| formula | symmetry | theory | remark | result |
|---|---|---|---|---|
| Cu₂MnHfS₄ | No. 64 | ML-r²SCAN and PBEsol+U | - | static dielectric constant ε0 18.0 |
| 1L-GaS in contact with NbC(100) | - | ML-r²SCAN+rVV10 with HSE06 band edges | this method failed a lab check | electron Schottky barrier 0.29 eV |